These calculated values have been blurred a little, so none is exact

1. Si, substitutional Sn impurity adjacent to a substitutional S impurity: approximate HSE association energy (S_Si (q = +1) + Sn_Si (q = 0) -> (S_Si–Sn_Si) (q = +1), > 0 is attractive) 0.65 eV
2. HfO2 [#29], Ta-for-Hf substitution adjacent to a Si-for-Hf substitution: approximate HSE association energy (Si_Hf (q = 0) + Ta_Hf (q = +1) -> (Si_Hf–Ta_Hf) (q = +1), > 0 is attractive) 0.11 eV
3. zinc-blende Si0.5Ge0.5 [#216], Si vacancy adjacent to a P-for-Ge substitution, ordered alloy structure: approximate HSE association energy (Fermi energy at mid-gap, > 0 is attractive) 1.16 eV
4. alpha-quartz SiO2 [#154], Hf-for-Si substitution adjacent to a F-for-O substitution: approximate HSE (remark: the host may rearrange around F_O(0)) association energy (neutral defects, > 0 is attractive) 0.06 eV
5. GaN, F in an interstitial position adjacent to an Al-for-Ga substitution: approximate HSE (remark: Al_Ga–F_i can rearrange into a lower defect; F_i can rearrange into a lower defect) association energy (Fermi energy at the conduction band edge, > 0 is attractive) 0.12 eV
6. alpha-Al2O3, O vacancy adjacent to a Hf-for-Al substitution: approximate HSE association energy (Hf_Al (q = -1) + V_O (q = 0) -> (Hf_Al–V_O) (q = -1), > 0 is attractive) 2.51 eV
7. ZnO, In-for-Zn substitution adjacent to an Al-for-Zn substitution: approximate HSE association energy (neutral defects, > 0 is attractive) -0.45 eV
8. GaAs, In-for-Ga substitution adjacent to As on the Ga site: approximate HSE association energy (Fermi energy at the valence band edge, > 0 is attractive) 0.08 eV